Rough figures, taken from calculations and perturbed at random.

With the approximate r²SCAN+rVV10 with HSE06 band edges functional, the valence-band offset (SnS minus GaS) for a GaS/SnS van der Waals heterostructure (remark: this method failed a lab check: barrier for holes) works out to 1.67 eV.
Q: What is the approximate PBE0 binding energy of the complex (Al<sub>Hf</sub><sup>1-</sup> + Sr<sub>Hf</sub><sup>2-</sup> -> (Al<sub>Hf</sub>–Sr<sub>Hf</sub>)<sup>3-</sup>, energy released on pairing) for Al on Hf's site next to Sr on Hf's site in monoclinic HfO2 (P21/c)? A: 0.07 eV.
The approximate dielectric-dependent hybrid+SOC prediction for the conduction-band offset (LaAlO<sub>3</sub> minus YAlO<sub>3</sub>) of the interface of YAlO<sub>3</sub> with LaAlO<sub>3</sub> on LaAlO<sub>3</sub>(001) (remark: this method failed a lab check: barrier for electrons) is -1.79 eV.
What does approximate hybrid DFT (HSE06) give for the binding energy of the complex (neutral defects, energy released on pairing) of hafnium substituting for lanthanum next to hydrogen at an interstitial site (Hf<sub>La</sub>–H<sub>i</sub>) in hexagonal La<sub>2</sub>O<sub>3</sub> (remark: a level of Hf_La(0) may be missing)? about 2.99 eV.
